Neural-network predictions

ferroelectric Sn₂P₂S₆, zirconium substituting for phosphorus (ZrP), optimal growth conditions for forming the defect
functional: ML-r2SCAN+rVV10 with HSE06 band edges
remark: further charges may be stable
defect formation energy at mid-gap: 1.5 eV

Sr₄BaO₅ (I4/m), nitrogen substituting for oxygen (NO), optimal growth conditions for forming the defect
functional: ML-r2SCAN with HSE06 band edges
remark: further charges may be stable
defect formation energy at mid-gap: 1.1 eV

SrGa₂Te₄ (Pmc2₁), nitrogen substituting for tellurium (NTe), optimal growth conditions for forming the defect
functional: ML-r2SCAN+rVV10 with HSE06 band edges
remark: further charges may be stable
defect formation energy at mid-gap: 2.4 eV

BaSrO₂ (P6̄2m), nitrogen in an interstitial position (Nᵢ), optimal growth conditions for forming the defect
functional: ML-r2SCAN with HSE06 band edges
remark: further charges may be stable
defect formation energy at mid-gap: 3.2 eV

In₅P₃S₃ (Pmm2), sulfur-on-indium antisite (SIn), optimal growth conditions for forming the defect
functional: ML-r2SCAN+rVV10 with HSE06 band edges
remark: further charges may be stable
defect formation energy at mid-gap: 2.8 eV

ZnBeWMoN4 (Pm), Mo vacancy, in the growth that favours it most
functional: ML-r2SCAN with HSE06 band edges
remark: further charges may be stable
defect formation energy at mid-gap: 3.3 eV

Ni₂ScSbO₆ (P2₁/c), chromium substituting for nickel (CrNi), optimal growth conditions for forming the defect
functional: ML-r2SCAN with HSE06 band edges
remark: further charges may be stable
defect formation energy at mid-gap: 1.0 eV

Ag₂InGaTe₄ (I4̄), iridium substituting for gallium (IrGa), optimal growth conditions for forming the defect
functional: ML-r2SCAN+rVV10 with HSE06 band edges
remark: further charges may be stable
defect formation energy at mid-gap: 2.1 eV

Ag3Sn2Ge3P6 (I-43m), interstitial H
functional: an ML model of the study of a defect (r2SCAN, against HSE06's band edges)
remark: further charges may be stable
formation energy of the defect with the Fermi level at mid-gap, under growth conditions that favour it: 1.6 eV

Sr₄CaSiGeN₆ (Cc), strontium vacancy (VSr), optimal growth conditions for forming the defect
functional: ML-r2SCAN with HSE06 band edges
remark: further charges may be stable
defect formation energy at mid-gap: 2.4 eV

FeP₂ (Pnnm), hydrogen in an interstitial position (Hᵢ), optimal growth conditions for forming the defect
functional: ML-r2SCAN with HSE06 band edges
remark: further charges may be stable
defect formation energy at mid-gap: 1.5 eV

Zn3BeTe4 (P-43m), Pd on Te's site, in the growth that favours it most
functional: ML-r2SCAN+rVV10 with HSE06 band edges
remark: further charges may be stable
defect formation energy at mid-gap: 2.2 eV

BeGeAs₂ (I4̄2d), hydrogen in an interstitial position (Hᵢ)
functional: an ML model of the study of a defect (r2SCAN, against HSE06's band edges)
remark: further charges may be stable
formation energy of the defect with the Fermi level at mid-gap, under growth conditions that favour it: 2.2 eV

Zn3In2Se6 (R3), Y on In's site, in the growth that favours it most
functional: ML-r2SCAN+rVV10 with HSE06 band edges
remark: further charges may be stable
defect formation energy at mid-gap: 1.1 eV

K4HfTe4 (P42/nmc), Te vacancy, in the growth that favours it most
functional: ML-r2SCAN+rVV10 with HSE06 band edges
remark: further charges may be stable
defect formation energy at mid-gap: 1.8 eV

BaHgS₂ (Pmc2₁), barium vacancy (VBa), optimal growth conditions for forming the defect
functional: ML-r2SCAN+rVV10 with HSE06 band edges
remark: further charges may be stable
defect formation energy at mid-gap: 1.8 eV